amorphous Mg46Si34Al20 oxide by ML-r2SCAN meta-GGA (remark: a learned potential made the glass) → E$_{form}$ -2.97 eV atom⁻¹
amorphous As$_{46}$Sb$_{11}$Se$_{29}$Zr$_{14}$ by ML-r2SCAN+D3 (remark: a learned potential made the glass) → E$_{form}$ -0.28 eV atom⁻¹
amorphous Si$_{0.66}$Al$_{0.23}$Ti$_{0.11}$O$_x$N$_y$ (N/(N+O) = 0.34) by ML-r2SCAN meta-GGA (remark: a learned potential made the glass) → E$_{form}$ -2.26 eV atom⁻¹
amorphous As39Ga22Sb13Te15Se11 by ML-r2SCAN+D3 (remark: a learned potential made the glass) → E$_{form}$ -0.13 eV atom⁻¹
amorphous Si$_{0.5}$Ta$_{0.31}$Al$_{0.19}$O$_{2.06}$ by ML-r2SCAN meta-GGA (remark: a learned potential made the glass) → E$_{form}$ -2.94 eV atom⁻¹
amorphous Ge$_{0.87}$Ta$_{0.13}$O$_x$N$_y$ (N/(N+O) = 0.4) by ML-r2SCAN meta-GGA (remark: a learned potential made the glass) → E$_{form}$ -1.53 eV atom⁻¹
amorphous As56Ta24Ti20 oxide by ML-r2SCAN meta-GGA (remark: a learned potential made the glass) → E$_{form}$ -2.35 eV atom⁻¹
amorphous Si20As12Sb18Te33S17 by ML-r2SCAN+D3 (remark: a learned potential made the glass) → E$_{form}$ -0.10 eV atom⁻¹
amorphous As33Sb17Se50 by ML-r2SCAN+D3 (remark: a learned potential made the glass) → E$_{form}$ -0.05 eV atom⁻¹
amorphous Sb25Ge12Se63 by ML-r2SCAN+D3 (remark: a learned potential made the glass) → E$_{form}$ -0.19 eV atom⁻¹
amorphous S$_{73}$Sb$_{12}$Si$_{15}$ by ML-r2SCAN+D3 (remark: a learned potential made the glass) → E$_{form}$ -0.31 eV atom⁻¹
amorphous Si$_{0.58}$Sc$_{0.34}$Y$_{0.08}$O$_{1.79}$ by ML-r2SCAN meta-GGA (remark: a learned potential made the glass) → E$_{form}$ -3.22 eV atom⁻¹
amorphous Ge$_{11}$Si$_{17}$Te$_{72}$ by ML-r2SCAN+D3 (remark: a learned potential made the glass) → E$_{form}$ 0.05 eV atom⁻¹
amorphous Ga$_{11}$Sb$_9$Se$_{45}$Te$_{35}$ by ML-r2SCAN+D3 (remark: a learned potential made the glass) → E$_{form}$ -0.13 eV atom⁻¹
amorphous Ga69Al20Ti11 oxide by ML-r2SCAN meta-GGA (remark: a learned potential made the glass) → E$_{form}$ -2.53 eV atom⁻¹
amorphous Si35Ho31Ta23Ti11 oxynitride with 23% N by ML-r2SCAN meta-GGA (remark: a learned potential made the glass) → E$_{form}$ -2.66 eV atom⁻¹